Values estimated by a neural network for possibly hypothetical materials (not first-principles results).

- ScSn4 (Ccce), neutral Sn vacancy, Sn-rich: ML-DFT (r2SCAN) E_form 0.5 eV
- Rb2AgAu3I8 (C2/c), neutral I vacancy, I-rich: ML-r2SCAN+rVV10 E_form 1.0 eV
- Ru3AuAl4 (P4/mmm), V_Al^{0} defect, Al-rich growth conditions: ML-DFT (r2SCAN) E_form 3.2 eV
- CrNiGe (P-62m), neutral Ge vacancy, Ge-rich: ML-DFT (r2SCAN) E_form 1.8 eV
- Cu2HfTe3 (C2/m), V_Cu^{0} defect, Cu-rich growth conditions: ML-DFT (r2SCAN) E_form 0.0 eV
- sodium niobium oxide (R3m), V_O^{0} defect, O-rich growth conditions: ML-DFT (r2SCAN) E_form 5.5 eV
- Tl3YV2O8 (Pnnm), Vac_O^{0} defect, O-rich growth conditions: ML-DFT (r2SCAN) E_form 4.8 eV
- RaAgTeF (P4/nmm), neutral Te vacancy, Te-rich: ML-DFT (r2SCAN) E_form 2.4 eV
- Ni3Zn4 (Ia-3d), V_Zn^{0} defect, Zn-rich growth conditions: ML-DFT (r2SCAN) E_form 1.6 eV
- Gd16Mn8Zn3P21 (Immm), neutral P vacancy, P-rich: ML-DFT (r2SCAN) E_form 2.9 eV
- Mg2Al2Ti5O15 (C2/m), V_O^{0} defect, O-rich growth conditions: ML-DFT (r2SCAN) E_form 5.5 eV
- TiTa6Sn6 (P6/mmm), neutral Ti vacancy, Ti-rich: ML-DFT (r2SCAN) E_form 1.8 eV
- Ba2HOBr (P3m1), V_Ba^{0} defect, Ba-rich growth conditions: ML-DFT (r2SCAN) E_form 6.4 eV
- ordered In2Se2.5S0.5 (I-4m2), V_S^{0} defect, S-rich growth conditions: ML-DFT (r2SCAN) E_form 2.1 eV
- BiSb2S5 (C2), V_S^{0} defect, S-rich growth conditions: ML-DFT (r2SCAN) E_form 0.9 eV
- Sn2P2O6 (Pc), V_O^{0} defect, O-rich growth conditions: ML-DFT (r2SCAN) E_form 4.0 eV
- Mg8Au6Zn (R-3), V_Mg^{0} defect, Mg-rich growth conditions: ML-DFT (r2SCAN) E_form 1.7 eV
- digallium pentatelluride (C2/m), V_Ga^{0} defect, Ga-rich growth conditions: ML-r2SCAN+rVV10 E_form 2.1 eV
- cobalt metal (R-3m), V_Co^{0} defect, Co-rich growth conditions: ML-DFT (r2SCAN) E_form 1.7 eV
- Fe3GaAl (R-3m), neutral Fe vacancy, Fe-rich: ML-DFT (r2SCAN) E_form 1.2 eV
- Sb3AsTe6 (P2_1/m), V_Te^{0} defect, Te-rich growth conditions: ML-r2SCAN+rVV10 E_form 0.8 eV
- Cu2SiO4 (Pnma), V_Si^{0} defect, Si-rich growth conditions: ML-DFT (r2SCAN) E_form 12.1 eV
- Ca2PdB3 (P6/mmm), V_B^{0} defect, B-rich growth conditions: ML-DFT (r2SCAN) E_form 1.5 eV
- BeSn2N2 (P1), V_N^{0} defect, N-rich growth conditions: ML-DFT (r2SCAN) E_form 2.1 eV
- Mg2Co7Pt7 (Pnnm), V_Pt^{0} defect, Pt-rich growth conditions: ML-DFT (r2SCAN) E_form 1.7 eV
- Cs2Cu2PaS4 (C2/m), V_Cu^{0} defect, Cu-rich growth conditions: ML-r2SCAN+rVV10 E_form 0.1 eV
- Y4CuAg3 (P4/mmm), V_Y^{0} defect, Y-rich growth conditions: ML-DFT (r2SCAN) E_form 2.0 eV
- Zr20H24CuBr18O8 (P-1), V_O^{0} defect, O-rich growth conditions: ML-r2SCAN+rVV10 E_form 5.3 eV
- AgZnVO4 (Pnma), Vac_O^{0} defect, O-rich growth conditions: ML-DFT (r2SCAN) E_form 3.8 eV
- Rb3Nb3O6(BO3)2 (P31m), V_Rb^{0} defect, Rb-rich growth conditions: ML-DFT (r2SCAN) E_form 4.9 eV
- Li6Cd3Sb4S12 (R3), V_Li^{0} defect, Li-rich growth conditions: ML-DFT (r2SCAN) E_form 3.5 eV
- ordered K0.75Li0.25Si (Pnma), V_Si^{0} defect, Si-rich growth conditions: ML-DFT (r2SCAN) E_form 1.5 eV